Predictions of a model fitted to DFT:

crystal & symmetry & functional & result \\
\hline
Ga$_{2}$RuH$_{4}$ & No. 217 & ML-DFT (r2SCAN) & optical dielectric constant 10 \\
Rb3CeU2Se6 & C2/m & ML-hybrid DFT (HSE06) & optical dielectric constant 5.9 \\
Cs2Cu2ThTe4 & C2/m & ML-r²SCAN and r²SCAN+rVV10 & optical dielectric constant 7.2 \\
Lu$_{3}$O$_{3}$N & No. 166 & ML-DFT (r2SCAN) & ε$_{∞}$ (r2SCAN) 4.8 \\
Bi$_{3}$CrO$_{6}$ & No. 60 & ML-HSE06, on the structure from r²SCAN & optical dielectric constant 5.8 \\
Ba$_{5}$Gd$_{8}$Mg$_{4}$O$_{21}$ & No. 87 & ML-hybrid DFT (HSE06) & optical dielectric constant 3.9 \\
Ce2Zr2O7 & Pa-3 & ML-r²SCAN+U+rVV10 and HSE06 & optical dielectric constant 4.3 \\
GaSi$_{3}$As$_{2}$S$_{8}$ & No. 1 & ML-DFT (r2SCAN) & ε$_{∞}$ (r2SCAN) 5.5 \\